Machine-learning estimates, not calculations

Crystal & System & Theory & Migration barrier [eV] \\
\hline
fluorite-type CoSi2 & Se on the Si site paired with a Si vacancy & ML-r2SCAN & 2.18 \\